According to ML-r2SCAN, Hf3Sc6Co4Ru3 (I4/mmm) has a free-carrier plasma frequency of 3.13 eV.
According to ML-r2SCAN, WMo5 (Cmmm) has a free-carrier plasma frequency of 7.71 eV.
According to ML-r2SCAN, Co2Sb12PdPt3 (P-6m2, No. 187) has a free-carrier plasma frequency of 3.37 eV.
According to ML-r2SCAN, the terbium platinum germanide Tb2Pt2Ge (C2/c, No. 15) has a r2SCAN plasma frequency of 2.47 eV.
At the ML-r2SCAN level, intermetallic Sc3Pt2Zn (P-3m1, No. 164) shows a free-carrier plasma frequency of 4.40 eV.
According to ML-r2SCAN, the lanthanum scandium phosphide LaScP2 (Imma, No. 74) has a free-carrier plasma frequency of 1.24 eV.
According to ML-r2SCAN, intermetallic Sc6MgRh5 (Immm, No. 71) has a free-carrier plasma frequency of 3.37 eV.
At the ML-r2SCAN level, the tantalum indium palladium iodide Ta6In2Pd3I (P6_3/mmc, No. 194) shows a r2SCAN plasma frequency of 2.47 eV.
According to ML-r2SCAN, the manganese iridium gallium silicide Mn4Ir2GaSi (P-4m2, No. 115) has a free-carrier plasma frequency of 2.97 eV.
According to ML-r2SCAN, intermetallic V13Y3 (Amm2, No. 38) has a free-carrier plasma frequency of 1.96 eV.
At the ML-r2SCAN level, Ti3Al8SiIr4Os3 (I4/mmm, No. 139) shows a free-carrier plasma frequency of 2.85 eV.